1. a-(La2O3)0.496(SrO)0.425(Ta2O5)0.079: ML-r2SCAN+rVV10 (remark: a learned potential made the glass) Young's modulus (Y) 70 GPa
2. a-(Ta2O5)0.681(TiO2)0.319: ML-r2SCAN+rVV10 (remark: a learned potential made the glass) Young's modulus (Y) 95 GPa
3. a-Ge28As21Se51: ML-r2SCAN+rVV10 (remark: a learned potential made the glass) Young's modulus (Y) 21 GPa
4. a-Al0.75Si0.25O1.483N0.095: ML-r2SCAN+rVV10 (remark: a learned potential made the glass) Young's modulus (Y) 139 GPa